Sr0.5Ba0.5HfO3/KNb0.25Ta0.75O3 heterojunction, coherently strained to (001)-oriented PbSnO3 / an ML model of a dielectric-dependent hybrid + spin-orbit coupling (remark: this method failed a lab check) / valence band step from KTa0.75Nb0.25O3 to Ba0.5Sr0.5HfO3: -0.45 eV
AlMg2AgSe4 (#121), Al-on-Mg antisite / ML-r²SCAN with HSE06 band edges (remark: further charges may be stable) / donor level (+1/0) above Ev: 2.85 eV
CsCu2SbCl6 (R-3) / ML-r²SCAN+rVV10 / enthalpy of formation: -1.13 eV/atom
Be3Zn2Se5(1 0 0) surface (#4) / ML-r2SCAN meta-GGA / surface energy σ: 0.42 J/m²
Sr2Zn4GeSb3 (P-4m2) / ML-r2SCAN meta-GGA / modulus of rigidity (G): 19.4 GPa
CoRhSr2 (#38) / ML-r2SCAN meta-GGA / plasma frequency: 2.15 eV
Ir(100)/ML PtS2 / ML-r²SCAN+rVV10 with HSE06 band edges (remark: this method failed a lab check) / electron barrier height: 1.27 eV
C8H7AsF4O2Ce (C222) / ML-r²SCAN+rVV10 / electron effective mass m*: 38 m₀
AgSb0.75Ta0.25O3/LaLu0.5Al0.5O3 heterojunction, coherently strained to (001)-oriented CaTiO3 / an ML model of a dielectric-dependent hybrid + spin-orbit coupling (remark: this method failed a lab check) / conduction band step from AgTa0.25Sb0.75O3 to LaAl0.5Lu0.5O3: 3.87 eV
a-ScO1.09N0.27/4H-SiC gate stack / ML-r²SCAN with hybrid band edges (remark: a learned potential made the glass; this method failed a lab check) / conduction band offset (barrier for electrons): 0.17 eV
Zn2PaNaBaS7 (#82) / ML-r²SCAN+rVV10 / effective mass of holes: 1.77 m₀
DyAlCrGa5Cu4 (P1), (010) surface / ML-r2SCAN meta-GGA / vacuum work function: 4.37 eV